crystal & space group & theory & modulus of rigidity (G) [GPa] \\
\hline
Ba$_{8}$InBi$_{8}$Ru$_{7}$ & No. 121 & ML-r2SCAN+rVV10 & 20.4 \\